Estimates, from a fitted model

ML-estimated highest phonon frequency [cm⁻¹]:
Tm0.4Y0.6P: 304
Cr2O8RbY: 974
LiAlN [P63/mmc]: 762
GeNiO3: 744
AsSTb: 283
HfN0.492C0.328 [Fm-3m, cubic]: 625
AgSe1.85O0.15Yb [P212121, orthorhombic]: 254
Eu2MgS7Si2: 558
YZnO(AsO4): 909
AgPSn [P63/mmc, hexagonal]: 320
Sr2Fe0.185Al0.555Ni0.25Te0.9O6: 793
FeI2O6: 862
CuLaOW: 459
CsYS2: 281
MnTlS2: 331
F24Hf2K4N3Re3: 972
P8Pr5 [C2/m, monoclinic]: 372
Sb2H0.06Os3F17.94: 766
CrSnTe3: 249
ISTm: 300
B3SbP2 [F-43m]: 783
Ag2Cl6Ru: 335
GeMnO6Pt: 768
Zr0.74Pt0.26O2 [P21/c, monoclinic]: 771